Estimated by a model fitted to DFT

ML-predicted r²SCAN+rVV10 predicts that Ba3Nb2O8(01-12) [R-3m]/MgB7(010) [Imma] has a work of separation W_sep of 1.6 J/m^2.